Estimated by a model fitted to DFT

crystal	functional	work of separation [J/m²]
I4/mmm Ca4As2O(101) on Fm-3m Li3Sb(111)	estimated r2SCAN+rVV10	1.02
Ir(110) grown on Ir3Si4(100)	estimated r2SCAN+rVV10	5.26